{"compound": "hexagonal NbN (10-12)/Cu2ZnSiTe4 (001) stack", "method": "ML-r2SCAN+rVV10 with HSE06 band edges", "remark": "this method failed a lab check", "Schottky barrier height for holes [eV]": 0.3}